Estimates, from a fitted model

- Ag<sub>4</sub>SnTe<sub>10</sub>: ML-estimated thermal expansion coefficient α ~ 19 10⁻⁶/K
The ML-estimated coefficient of linear thermal expansion associated with Zr<sub>0.92</sub>Sc<sub>0.08</sub>C<sub>0.96</sub> [Fm-3m] is 6.5 ppm/°C.
The reference value for the ML-estimated thermal expansion coefficient of NbB1.4925In0.4975 is 8.8 ppm/K.